Machine-learning estimates, not calculations

1. film of Sn(100) on SmRh(111): surrogate r²SCAN+rVV10 W_sep 2.5 J m-2